{"formula": "PdCa₄S₅(110) slab", "sg": "#12", "xc": "ML-r2SCAN meta-GGA", "surface energy [J/m²]": 0.61}
{"formula": "Mg2ScV3N6", "sg": "C2/m", "case": "neutral Sc vacancy, Sc-rich", "xc": "ML-r2SCAN meta-GGA", "formation energy [eV]": 5.60}
{"formula": "NiCs₂Te₂", "sg": "#55", "xc": "ML-r2SCAN and r2SCAN+rVV10", "static dielectric constant": 9.6}
{"formula": "ZnInAlSe4", "sg": "I-4", "case": "(103) surface", "xc": "ML-r2SCAN+rVV10", "surface energy [J/m²]": 0.71}
{"formula": "CuPd(110) on a Sn-terminated SrSnO₃(010) substrate", "xc": "ML-r2SCAN+rVV10", "remark": "this method failed a lab check", "work of separation [J/m²]": 1.74}
{"formula": "film of a-Al₀.₅Zr₀.₅O₁.₂₇N₀.₃₂ on SiGe", "xc": "ML-r2SCAN with hybrid band edges", "remark": "a learned potential made the glass; this method failed a lab check", "electron barrier [eV]": 1.42}
{"formula": "BiSb3F20", "sg": "C2", "xc": "ML-r2SCAN meta-GGA", "predicted band gap [eV]": 3.02}
{"formula": "BaSnO₃/Ba₀.₅Sr₀.₅ZrO₃ interface, pseudomorphic on BiLuO₃(001)", "xc": "an ML model of a dielectric-dependent hybrid with spin–orbit coupling", "remark": "this method failed a lab check", "hole barrier from the first layer into the second [eV]": -0.07}
{"formula": "CoBe₂₄N₁₅(0001) slab", "sg": "#148", "xc": "ML-r2SCAN meta-GGA", "ionization potential [eV]": 3.49}
{"formula": "AuK₃S₂", "sg": "#214", "xc": "ML-r2SCAN meta-GGA", "bulk modulus [GPa]": 20.2}
{"formula": "NbSe₂/α-In₂Se₃ monolayer (octahedral In down) junction", "xc": "ML-r2SCAN+rVV10 with HSE06 band edges", "remark": "this method failed a lab check", "electron barrier [eV]": 0.34}
{"formula": "Sn", "sg": "I-43m", "case": "dilute Ru solute", "xc": "ML-r2SCAN meta-GGA", "heat of solution from its element [eV]": 1.74}
{"formula": "Sc₂CN", "sg": "#166", "xc": "ML-r2SCAN meta-GGA", "formation energy [eV per atom]": -1.25}
{"formula": "Cd₃SrCs₄F₁₂", "sg": "#229", "xc": "ML-r2SCAN meta-GGA", "bulk modulus [GPa]": 58}
{"formula": "Hg₄TlRb₇Ge₄Cl₂₄", "sg": "#225", "xc": "ML-r2SCAN+rVV10", "predicted band gap [eV]": 0.70}
{"formula": "Ga4AsP3", "sg": "Amm2", "case": "(013) surface, from the bulk band edges", "xc": "ML-r2SCAN+rVV10", "ionization potential [eV]": 5.32}
{"formula": "PtPd₃Nb₁₂S₄", "sg": "#31", "xc": "ML-r2SCAN meta-GGA", "plasma frequency [eV]": 1.93}
{"formula": "Hf–Ba–Sc–O glass (23.5 at.% Hf, 13.3 at.% Ba, 1.1 at.% Sc and 62 at.% O)", "xc": "ML-r2SCAN with HSE06's shift", "remark": "a learned potential made the glass; this method failed a lab check", "predicted Tauc gap [eV]": 5.38}
{"formula": "WGaBaNaO₆(100) slab", "sg": "#216", "xc": "ML-r2SCAN meta-GGA", "ionization potential [eV]": 4.80}
{"formula": "a-ZrO₂ covered by NbW", "xc": "ML-r2SCAN meta-GGA", "remark": "a learned potential made the glass", "unrelaxed work of separation [J/m²]": 3.30}
{"formula": "EuBi₁₁O₂₉Te₆F", "sg": "#1", "xc": "ML-HSE06 hybrid DFT", "predicted band gap [eV]": 1.39}
{"formula": "ordered Zr₀.₅Ti₁.₅As", "sg": "#107", "xc": "ML-r2SCAN meta-GGA", "resistivity at 300 K [μΩ cm]": 27.2}
{"formula": "a-HfO₂ covered by crystalline Mo₃Pd", "xc": "ML-r2SCAN meta-GGA", "remark": "a learned potential made the glass; this method failed a lab check", "effective work function [eV]": 4.10}
{"formula": "Na2GaAlS4", "sg": "P-42m", "case": "S vacancy, in the growth that favours it most", "xc": "ML-r2SCAN with HSE06 band edges", "remark": "further charges may be stable", "formation energy with Fermi level in mid gap [eV]": 1.62}
{"formula": "PdNb₂", "sg": "#162", "xc": "ML-r2SCAN meta-GGA", "remark": "without LO-TO splitting", "highest zone-center phonon frequency [cm⁻¹]": 247}
{"formula": "InGa₂N₃", "sg": "#44", "case": "N-site vacancy (V_N)", "xc": "ML-r2SCAN with HSE06 band edges", "remark": "further charges may be stable", "transition level above valence band (0/-1) [eV]": 2.17}
{"formula": "CaP₂", "sg": "#14", "case": "S substituting for P (S_P), at the chemical potential limit most favorable to the defect", "xc": "ML-r2SCAN with HSE06 band edges", "remark": "further charges may be stable", "formation energy with Fermi level in mid gap [eV]": 2.03}
{"formula": "MgCrO₄·5H₂O", "sg": "#2", "xc": "ML-r2SCAN+rVV10", "hole mass [m_e]": 15.1}
{"formula": "BiTlBa", "sg": "#156", "xc": "ML-r2SCAN+rVV10", "bulk modulus [GPa]": 29.7}
{"formula": "a-SiO₂/(Ca,Ir)Ox/a-HfO₂ (Ca:Ir = 75:25 in the interlayer)", "xc": "ML-r2SCAN meta-GGA", "remark": "a learned potential made the glass; this method failed a lab check; the HfO2 is largely crystalline", "threshold shift [V]": -0.870}
{"formula": "RhCs₂O₂Cl₄", "sg": "#12", "xc": "ML-r2SCAN+rVV10", "remark": "without LO-TO splitting", "highest zone-center phonon frequency [cm⁻¹]": 1152}
{"formula": "ScFe3Ag2Ru6", "sg": "Pmma", "xc": "ML-r2SCAN meta-GGA", "predicted band gap [eV]": 0.00}